Estimates for ideal, clean interfaces

formula	functional	remark	work of separation [J/m²]
fcc Rh (100) covered by tetragonal Pd4S (001)	ML-r2SCAN+rVV10	-	4.24
Pm-3m NbRh3(111) on Fm-3m Ir(100)	ML-r2SCAN+rVV10	-	5.58
Pm-3m YMg(100) on P63/mmc Os(0001)	ML-r2SCAN+rVV10	-	3.6
P6/mmm LaCu2(10-11) on Pmc21 ScAlN2(010) [wurtzite (10-10)]	ML-r2SCAN+rVV10	this method failed a lab check: work of separation	1.8
monoclinic CuAl (11-2) covered by cubic YPd3 (100)	ML-r2SCAN+rVV10	-	3.63
I41/amd Sn(100) on Fm-3m ZrO2(110)	ML-r2SCAN+rVV10	this method failed a lab check: work of separation	0.63
hexagonal YB2 (11-20) covered by orthorhombic BaAg2 (121)	ML-r2SCAN+rVV10	-	1.76
perovskite YScO3 (100) covered by rock-salt LiH (100)	ML-r2SCAN+rVV10	-	0.93